ML estimates (not simulated directly):

ML-r2SCAN+rVV10 gives KPRb$_{2}$ in #194 (at 300 K) an isotopically pure lattice thermal conductivity of 0.8 W/(m K). ML-r²SCAN predicts that Al$_{3}$B$_{4}$LaO$_{12}$ in #155 (at 300 K) has an isotopically pure lattice thermal conductivity of 10 W/(m K).